Learned estimates of DFT results for materials that may not exist (not calculations):

Sr3Gd4O9 in R3; ML-r²SCAN shifted to the HSE06 gap; direct absorption edge (α = 1 μm⁻¹): 5.0 eV
Ge13H17ClN4Si in P-1; ML-r²SCAN+rVV10 shifted to the HSE06 gap; direct absorption edge (α = 1 μm⁻¹): 2.9 eV
BiTi2TaO8 in C2/m; ML-r²SCAN shifted to the HSE06 gap; direct absorption edge (α = 1 μm⁻¹): 3.9 eV
Rb4La3CeSe8 in R-3m; ML-r²SCAN+rVV10 shifted to the HSE06 gap; direct absorption edge (α = 1 μm⁻¹): 3.9 eV
LaDyMgZnGe2F2 in P3m1; ML-r²SCAN shifted to the HSE06 gap; direct absorption edge (α = 1 μm⁻¹): 1.3 eV
Si2O3Cl2 in C2; ML-r²SCAN+rVV10 shifted to the HSE06 gap; direct absorption edge (α = 1 μm⁻¹): 7.7 eV
CsTlAs2F12 in R-3m; ML-r²SCAN shifted to the HSE06 gap; direct absorption edge (α = 1 μm⁻¹): 7.0 eV
ZnY2S4 in Pnma; ML-r²SCAN shifted to the HSE06 gap; direct absorption edge (α = 1 μm⁻¹): 3.8 eV
Li4PaCo4Sb3O16 in Imma; ML-r²SCAN+U shifted to the HSE06 gap; direct absorption edge (α = 1 μm⁻¹): 3.8 eV
K3ScBr6 in R-3; ML-r²SCAN+rVV10 shifted to the HSE06 gap; direct absorption edge (α = 1 μm⁻¹): 5.0 eV
MgCdGe2Sb4 in I-4; ML-r²SCAN+rVV10 shifted to the HSE06 gap; direct absorption edge (α = 1 μm⁻¹): 0.8 eV
Cs2LiScBr6 in Fm-3m; ML-r²SCAN+rVV10 shifted to the HSE06 gap; direct absorption edge (α = 1 μm⁻¹): 4.5 eV
Nb2O5 in P2; ML-r²SCAN shifted to the HSE06 gap; direct absorption edge (α = 1 μm⁻¹): 4.2 eV
Pa3Te3H3Se2O in P-1; ML-r²SCAN+rVV10 shifted to the HSE06 gap; direct absorption edge (α = 1 μm⁻¹): 1.5 eV
Li9Ti2VGe6S18 in C2/m; ML-r²SCAN shifted to the HSE06 gap; direct absorption edge (α = 1 μm⁻¹): 1.4 eV
Zn2BrCl3 in C2/m; ML-r²SCAN+U+rVV10 shifted to the HSE06 gap; direct absorption edge (α = 1 μm⁻¹): 5.4 eV
C14H4N2O8Ba2 in C2/c; ML-r²SCAN+rVV10 shifted to the HSE06 gap; direct absorption edge (α = 1 μm⁻¹): 4.1 eV
Ba2AsBr in R-3m; ML-r²SCAN+rVV10 shifted to the HSE06 gap; direct absorption edge (α = 1 μm⁻¹): 1.8 eV
Rb3In2RhO6 in C2/m; ML-r²SCAN shifted to the HSE06 gap; direct absorption edge (α = 1 μm⁻¹): 3.7 eV
NaGeIrS4 in Imma; ML-r²SCAN shifted to the HSE06 gap; direct absorption edge (α = 1 μm⁻¹): 2.2 eV
Ba2WO(PO4)2 in Cc; ML-r²SCAN+U shifted to the HSE06 gap; direct absorption edge (α = 1 μm⁻¹): 2.3 eV
RbNaCeBr6 in P-31c; ML-r²SCAN+rVV10 shifted to the HSE06 gap; direct absorption edge (α = 1 μm⁻¹): 2.8 eV
Ag3AlO3 in P-1; ML-r²SCAN+U shifted to the HSE06 gap; direct absorption edge (α = 1 μm⁻¹): 2.1 eV
La2HfN2Te2 in I4/mmm; ML-r²SCAN shifted to the HSE06 gap; direct absorption edge (α = 1 μm⁻¹): 1.3 eV
SrSb2S4 in Cmcm; ML-r²SCAN+rVV10 shifted to the HSE06 gap; direct absorption edge (α = 1 μm⁻¹): 0.9 eV
BaMn(SeO4)2 in R-3; ML-r²SCAN+U shifted to the HSE06 gap; direct absorption edge (α = 1 μm⁻¹): 4.9 eV
AgBO2 in I-42d; ML-r²SCAN shifted to the HSE06 gap; direct absorption edge (α = 1 μm⁻¹): 3.8 eV
C16H15ReN4O2 in P-1; ML-r²SCAN+rVV10 shifted to the HSE06 gap; direct absorption edge (α = 1 μm⁻¹): 3.2 eV
Ba8P3NCl4 in R-3m; ML-r²SCAN+rVV10 shifted to the HSE06 gap; direct absorption edge (α = 1 μm⁻¹): 1.8 eV
LiY2MoOsO9 in P21/c; ML-r²SCAN shifted to the HSE06 gap; direct absorption edge (α = 1 μm⁻¹): 2.1 eV
K3Zn(NO3)Cl4 in Pnma; ML-r²SCAN shifted to the HSE06 gap; direct absorption edge (α = 1 μm⁻¹): 5.8 eV
Sc2Si2O7 in Fd-3m; ML-r²SCAN shifted to the HSE06 gap; direct absorption edge (α = 1 μm⁻¹): 5.9 eV